Estimates, from a fitted model

For each compound: ML-estimated bandgap [eV]; ML-estimated highest optical phonon frequency [cm⁻¹]
AgHg₂AlO₄ = 2.16, 770
Ga₀.₉₈Al₀.₀₂Se = 2.12, 330
CeYS3 = 1.37, 310
Tl₀.₉₄Zn₀.₀₆AsS₂ = 2.08, 390
TbBiO₃ = 2.84, 610
CsAlTe₂ = 2.76, 360
Sr₃Se₃IO₈ = 4.04, 780
CdSiAg₂Se₄ = 2.01, 430
HoZn₃P₃ = 0.85, 340
MgCd₃Te₄ = 1.92, 250
ErIn₂GaS₆ = 2.21, 380
CsPbBr₂.₀₃Cl₀.₉₇ = 2.47, 140
Na2MnGeTe3.99Se0.01 = 1.10, 250
Fe₀.₉₅Ni₀.₀₅AgS₂ (I-42d, #122) = 0.78, 360
Si₀.₉₈Sn₀.₀₂ = 1.03, 520
K₃HoS₃ = 3.17, 290